A fitted model's guesses for known or invented materials

With ML-r²SCAN shifted to the HSE06 gap, we obtain for Pb2MoO5 (dilead molybdate) [No. 107] an index of refraction for c-polarized light (589 nm) of 2.21.
With ML-r²SCAN shifted to the HSE06 gap, we obtain for Rb2NaCdI3O10 [No. 30] an index of refraction for c-polarized light (589 nm) of 1.86.
Calculations on Mg6Sn2Ge [No. 71] with ML-r²SCAN shifted to the HSE06 gap yield an index of refraction for c-polarized light (589 nm) of 5.54.
Calculations on Sr3NbP3O [No. 62] with ML-r²SCAN+rVV10 shifted to the HSE06 gap yield an index of refraction for c-polarized light (589 nm) of 3.25.
Calculations on C3H10ZnCl2O2S [No. 33] with ML-r²SCAN+rVV10 shifted to the HSE06 gap yield an index of refraction for c-polarized light (589 nm) of 1.63.
With ML-r²SCAN shifted to the HSE06 gap + spin-orbit coupling, we obtain for BaMgZnP2 [No. 156] an index of refraction for c-polarized light (589 nm) of 3.62.
Calculations on KRb2Sr4Bi4Ir [No. 63] with ML-r²SCAN+rVV10 shifted to the HSE06 gap yield an index of refraction for c-polarized light (589 nm) of 3.32.
Calculations on Fr2KNiF6 [No. 139] with ML-r²SCAN+U shifted to the HSE06 gap yield an index of refraction for c-polarized light (589 nm) of 1.59.
Calculations on RbNd2CuTe4 [No. 63] with ML-r²SCAN shifted to the HSE06 gap yield an index of refraction for c-polarized light (589 nm) of 3.33.
With ML-r²SCAN shifted to the HSE06 gap, we obtain for Pa2O4Se [R-3m] an index of refraction for c-polarized light (589 nm) of 3.87.
With ML-r²SCAN shifted to the HSE06 gap, we obtain for Lu6NpO12 [No. 148] an index of refraction for c-polarized light (589 nm) of 2.04.
Calculations on SrYAgSe2S [No. 63] with ML-r²SCAN shifted to the HSE06 gap yield an index of refraction for c-polarized light (589 nm) of 2.72.
With ML-r²SCAN shifted to the HSE06 gap, we obtain for KCaAs [P4/nmm] an index of refraction for c-polarized light (589 nm) of 2.72.
Calculations on Ba2InO3I [No. 129] with ML-r²SCAN shifted to the HSE06 gap + spin-orbit coupling yield an index of refraction for c-polarized light (589 nm) of 2.14.
With ML-r²SCAN+rVV10 shifted to the HSE06 gap, we obtain for KPbBiCl6 [No. 163] an index of refraction for c-polarized light (589 nm) of 1.89.
With ML-r²SCAN+rVV10 shifted to the HSE06 gap, we obtain for Cs5Nb3S6I9Br2 [Immm] an index of refraction for c-polarized light (589 nm) of 2.34.
With ML-r²SCAN+rVV10 shifted to the HSE06 gap, we obtain for Fr3SnSc3Se8 [No. 166] an index of refraction for c-polarized light (589 nm) of 2.55.
With ML-r²SCAN+rVV10 shifted to the HSE06 gap, we obtain for K2Sn3(CO3)3F2 [No. 194] an index of refraction for c-polarized light (589 nm) of 1.73.
Calculations on NaAgVSeS2 [No. 63] with ML-r²SCAN shifted to the HSE06 gap yield an index of refraction for c-polarized light (589 nm) of 3.23.
Calculations on Tl2CuCdBr6 [No. 87] with ML-r²SCAN+rVV10 shifted to the HSE06 gap yield an index of refraction for c-polarized light (589 nm) of 2.25.
Calculations on La3ScTi2Bi2O12 [No. 1] with ML-r²SCAN+U shifted to the HSE06 gap yield an index of refraction for c-polarized light (589 nm) of 2.44.
Calculations on Rb3Eu(AuO3)2 [No. 58] with ML-r²SCAN shifted to the HSE06 gap yield an index of refraction for c-polarized light (589 nm) of 1.97.
With ML-r²SCAN shifted to the HSE06 gap, we obtain for CaCrIrO6 [No. 163] an index of refraction for c-polarized light (589 nm) of 2.34.
With ML-r²SCAN shifted to the HSE06 gap, we obtain for BaCa2H5F [No. 129] an index of refraction for c-polarized light (589 nm) of 1.92.